compound	method	remark	barrier height for electrons going from the first layer to the second layer [eV]
junction between β-AlGa0.5In0.5O3 and β-Al1.25In0.25Ga0.5O3 on a (010) β-Al0.25Ga1.75O3 substrate	an ML model of a dielectric-dependent hybrid+SOC	this method failed a lab check	0.76
junction between Na0.5K0.5TaO3 and AgTaO3 on a (001) BiGa0.75Sc0.25O3 substrate	an ML model of a dielectric-dependent hybrid+SOC	this method failed a lab check	0.06
junction between β-Ga0.75Al1.25O3 and β-Al0.25In0.25Ga1.5O3 on a (010) β-Al0.5Ga1.5O3 substrate	an ML model of a dielectric-dependent hybrid+SOC	this method failed a lab check	-1.38
junction between LaY0.25Lu0.75O3 and BaGe0.25Zr0.75O3 on a (001) PbSnO3 substrate	an ML model of a dielectric-dependent hybrid+SOC	this method failed a lab check	-1.93
BiAl0.25Sc0.75O3/Y0.5Bi0.5Al0.25Sc0.75O3 on SrHf0.5Ti0.5O3(001)	an ML model of a dielectric-dependent hybrid+SOC	this method failed a lab check	0.82
junction between LaAlO3 and Ag0.5Na0.5TaO3 on a (001) KTa0.75Sb0.25O3 substrate	an ML model of a dielectric-dependent hybrid+SOC	this method failed a lab check	-1.29
junction between Pb0.5Ba0.5HfO3 and BiLuO3 on a (001) SrTiO3 substrate	an ML model of a dielectric-dependent hybrid+SOC	this method failed a lab check	0.27
junction between β-Al0.25In0.5Ga1.25O3 and β-Ga1.25Al0.75O3 on a (010) β-Ga2O3 substrate	an ML model of a dielectric-dependent hybrid+SOC	this method failed a lab check	1.09